# Surrogate-model predictions for possibly hypothetical materials

Calculations on CsCuUTe3 (space group Cmcm) with ML-r²SCAN+rVV10 yield a hole eff. mass of 2.70 mₑ.

Calculations on the β-(Al0.375Ga0.625)2O3/β-(Al0.625Ga0.375)2O3 heterojunction, pseudomorphic on β-Al0.5In0.25Ga1.25O3(010) with an ML model of a dielectric-dependent hybrid with spin–orbit coupling (remark: this method failed a lab check) yield a ΔE_c (β-Al1.25Ga0.75O3 relative to β-Al0.75Ga1.25O3) of 0.51 eV.

Calculations on a (131)-oriented surface of La2Pd3Ti2 (space group Cmcm) with ML-r²SCAN yield a surface formation energy of 1.18 J/m².

With an ML model of a dielectric-dependent hybrid with spin–orbit coupling, we obtain for Ba0.5Sr0.5HfO3/SrSnO3 on KNbO3(001) (remark: this method failed a lab check) a ΔE_c (SrSnO3 relative to Ba0.5Sr0.5HfO3) of -1.74 eV.

With an ML model of a learned potential, we obtain for amorphous Sb35Ga12Si9Se44 a mass density (ρ) of 4.93 g/cm^3.

Calculations on a (0001)-oriented surface of Sc2ZrOs2Cd (space group P-3m1) with ML-r²SCAN yield a surface formation energy of 1.30 J/m².

With ML-r²SCAN, we obtain for PbSiC2 (space group I-42d) an electron effective mass of 0.31 mₑ.

With ML-r²SCAN, we obtain for MgSc3Mn4Pt16 (space group Immm) a predicted band gap E_g of 0.00 eV.

Calculations on Mn-doped Ti at 450 K with ML-r²SCAN yield a GB segregation free energy of -0.16 eV.

With ML-r²SCAN, we obtain for Y11Ir4In9 (space group Cmmm) a bulk modulus B of 77 GPa.

Calculations on Li6O(SO4)2 (space group Fm-3m) (at 300 K) with ML-r²SCAN yield a phonon thermal conductivity of the isotopically pure crystal of 3.7 W/(m·K).

Calculations on neutral V_{Fe} in Ti2FeIr (space group Fm-3m) (Fe-rich) with ML-r²SCAN yield a formation energy of 0.64 eV.